Estimates, from a fitted model

Columns: ML-estimated bandgap [eV]; ML-estimated Debye temperature Θ_D [kelvin]; ML-estimated enthalpy of formation ΔH_f [eV/atom]; ML-estimated volume per atom [Å³]
SiF3.76Cl0.24 = 9.74 237 -3.2 17.06
Ag0.85K0.15Br = 2.49 134 -0.72 26.8
Cd2.7Zn0.3As2 = 0.28 193 -0.14 24.6
Fm-3m Pb0.85Ag0.15Se = 0.36 155 -0.43 27.6
Zn0.25Cd0.75Se = 1.84 200 -0.75 26.7
Cs2VCu0.15Ag0.85S4 = 1.75 163 -1.1 30.6
Ba(BiSe2)2 = 0.66 169 -0.9 30.4
In0.6Ga0.4N = 1.61 459 -0.32 13.68
Co0.9Hf0.1Br2 = 3.35 147 -0.8 26.0
ZnSb2Se2Cl4 = 2.28 171 -0.8 27.1
Co0.99Mn0.01NiCl4O12 = 3.95 291 -0.34 13.77
CsInS3 = 2.62 167 -0.9 29.9
Cs0.98Na0.02Ho2Ag3Te5 = 1.27 160 -1.0 31.0
Al0.8Zn0.2N = 4.96 809 -1.4 10.62
Ag1.7FeLi0.3Se4Si = 1.67 194 -0.43 23.3
SrCu2SiS4 = 3.05 328 -1.1 20.0